Estimates for ideal, clean interfaces

surrogate r2SCAN+rVV10 run on cubic V₃Ge(100)/tetragonal Ba₂Nb₅O₉(001) stack finished: work of separation W_sep = 2.09 J m-2
surrogate r2SCAN+rVV10 run on stannite-type Cu₂CdGeTe₄(001)/cubic ScN(100) stack finished: work of separation W_sep = 0.92 J m-2
surrogate r2SCAN+rVV10 run on orthorhombic BaI₂(001)/tetragonal ZnCN₂(100) stack finished: work of separation W_sep = 0.71 J m-2
surrogate r2SCAN+rVV10 run on Ta(110)/Ta-terminated TaB₂(0001) interface (remark: this method has passed no lab check, and failed one on pairs that react) finished: work of separation W_sep = 5.76 J m-2